Approximate values from a learned model for real and hypothetical materials (not simulated directly)

Formula; Space group; Theory; Maximum Drude plasma frequency [eV]
orthorhombic CoMo5; Cmmm; ML-r²SCAN; 5.06
Sr4CoIn; C2/m; ML-r²SCAN; 2.01
tetragonal Al4BaCo3; P4/mmm; ML-r²SCAN; 3.51
monoclinic LaMg9Zn3; C2/m; ML-r²SCAN; 5.25
La5Ag2Ga; I4/mcm; ML-r²SCAN; 2.20
tetragonal Hf4NiTe3; P4/nmm; ML-r2SCAN+rVV10; 3.59
orthorhombic CaLa2Mg; Immm; ML-r²SCAN; 3.42
hexagonal LiMnSe2; P6_3/mmc; ML-r²SCAN; 2.51
Nb3Co8Pt; P3m1; ML-r²SCAN; 2.27
tetragonal Si3Y2Zn5; P4mm; ML-r²SCAN; 3.70
orthorhombic Au12Pd3V; C222; ML-r²SCAN; 3.94
trigonal B3HgNbTi; P-3m1; ML-r²SCAN; 4.14
orthorhombic Ca3Ir; Pnma; ML-r²SCAN; 2.73
hexagonal Au2TiZn; P-6m2; ML-r²SCAN; 4.10
trigonal Cu4La2MnPd2Zn2; P3m1; ML-r²SCAN; 3.75
hexagonal Ag2La3; P6_3/mmc; ML-r²SCAN; 2.97